Calculated results with some random noise added

Calculations on a complex of the H_i defect and one N atom in place of a host O atom at nearest-neighbour separation in bixbyite Y2O3 with approximate HSE06 yield a E(0/-2) − E_VBM of 4.45 eV. Calculations on an O vacancy beside Zn at a Ga site in β-Ga2O3 with approximate HSE06 yield a neutral complex dissociation energy of 1.85 eV. With approximate HSE06, we obtain for a complex of P substituting for N and a Be_i interstitial in α-GaN (remark: the host may rearrange around P_N–Be_i(0)) a complex binding energy with E_F at the conduction band's bottom of 0.14 eV. Calculations on a vacancy on the Si site beside Zr replacing a Si atom in low quartz (SiO2) with approximate HSE06 (remark: Zr_Si–v_Si can rearrange into a lower defect) yield a stabilization energy of the pair in Zr_Si(0) + v_Si(-1) → Zr_Si–v_Si(-1) of 3.9 eV. Calculations on the Sr_Hf-Ti_Hf pair in Hf0.5Zr0.5O2 in hafnia's polar orthorhombic form, with Hf and Zr in alternate (001) planes with approximate HSE06 yield a -3/-4 transition level relative to the CBM (downward) of -0.06 eV. With approximate HSE06, we obtain for the first-neighbour pair formed by substitutional S on the C site and the Mg-on-Si substitution in 4H-SiC a binding energy of the pair in charge state 0 of 2.44 eV. Calculations on Be on the C site next to an extra, interstitial C atom in cubic diamond (C) with approximate HSE06 (remark: Be_C–C_i(0) has rearranged away from the named sites) yield a binding energy (positive if they attract) (Be_C(-1) + C_i(+1) → Be_C–C_i(0)) of 6.08 eV. With approximate HSE06, we obtain for a nearest-neighbor pair of an O atom at an interstitial site and C replacing an Al atom in α-Al2O3 (remark: C_Al–O_i(-7) is lower with its parts further apart; the host may rearrange around C_Al–O_i(-7); some electrons of C_Al–O_i(-7) may be the host's own; C_Al–O_i(-7) may not be converged; the host may rearrange around C_Al(-3)) a fixed-charge binding energy for C_Al(-3) + O_i(-2) + 2 e⁻ → C_Al–O_i(-7) of 0.77 eV. Calculations on a single Mg vacancy directly beside the Ti_Mg substitutional defect in MgO [Fm-3m] with approximate HSE06 yield a stabilization energy of the pair in Ti_Mg(+2) + v_Mg(-1) → Ti_Mg–v_Mg(+1) of 1.02 eV. Calculations on migration of interstitial Be in ZnTe [F-43m] (zinc-blende, charge +2) with approximate HSE06 yield a kinetic barrier to long-range diffusion (in all three dimensions) of 1.02 eV. Calculations on N in place of one O atom paired with a H_i interstitial in alpha-quartz GeO2 with approximate HSE06 yield a E_C − ε(+1/0) of 4.5 eV. With approximate HSE06, we obtain for a complex of the La_Hf substitutional defect and La occupying one Hf site at nearest-neighbour separation in HfSiO4 [I41/amd] an energy of the +1/0 transition above the valence band top of 0.25 eV. With approximate HSE06, we obtain for Nb at a site normally held by Zr and Sr on the Zr sublattice on neighbouring sites in m-ZrO2 a -1/-2 ionization level above the VBM of 4.16 eV. Calculations on a nitrogen atom occupying an oxygen site paired with strontium in place of one hafnium atom in monoclinic HfO2 [P21/c] with approximate HSE06 (remark: the host may rearrange around N_O–Sr_Hf(+4); N_O–Sr_Hf(+4) may not be converged) yield a location of ε(+4/+3) above the valence band edge of 1.12 eV. Calculations on substitutional Y on the La site adjacent to Y occupying one La site in hexagonal La2O3 with approximate HSE06 yield a binding energy (positive if they attract) (between neutral defects) of 0.02 eV. Calculations on the Y_Ga-V_Ga pair carrying total charge -3 in zinc-blende GaP with approximate r2SCAN yield an activation energy for migration (in all three dimensions) of 2.31 eV. Calculations on Au migration by the vacancy mechanism in Nb [Im-3m] (bcc, on Nb's site, paired with a vacancy of Nb) with approximate r2SCAN yield a migration enthalpy (in all three dimensions) of 1.29 eV. With approximate HSE06, we obtain for a complex of Al on the Zn site and a V_Ga vacancy in InGaZnO4 [P2/m] (an ordered alloy) (remark: Al_Zn–v_Ga(-2) can rearrange into a lower defect; Al_Zn–v_Ga can rearrange into a lower defect; v_Ga can rearrange into a lower defect) a binding energy of the complex formed via Al_Zn(+1) + v_Ga(-3) → Al_Zn–v_Ga(-2) of 1.25 eV. Calculations on the Ga_Sc-V_Sc pair in charge state -3 in Sc2O3 [Ia-3] (bixbyite) with approximate r2SCAN yield a long-range migration barrier (in all three dimensions) of 2.51 eV. Calculations on the 1NN complex of the H interstitial with Ga at a site normally held by As in zinc-blende GaAs with approximate HSE06 yield a +1/0 level relative to the VBM of 0.31 eV. Calculations on Na interstitial with charge +1 in In2O3 [Ia-3] (bixbyite) with approximate r2SCAN yield a hopping barrier for long-range diffusion (in all three dimensions) of 1.67 eV. Calculations on a nearest-neighbor pair of interstitial Li and Mg substituting for Zn in wurtzite ZnO with approximate HSE06 yield a charge-neutral pair binding energy of -0.35 eV. With approximate HSE06, we obtain for a complex of a vacancy left by a missing Al atom and Si on the Al sublattice at nearest-neighbour separation in cubic AlAs (remark: Si_Al–v_Al can rearrange into a lower defect; v_Al can rearrange into a lower defect) a complex binding energy for total charge 0 of 0.35 eV. With approximate HSE06, we obtain for the Mn interstitial in the 0 charge state in Si (diamond-cubic, unpaired electrons: 3) (remark: The lowest form's or the saddle's largest moves, in the smaller cell and then in HSE06, add up to over 0.8 Å, so HSE06's value is less sure) a migration barrier (in all three dimensions) of 0.96 eV.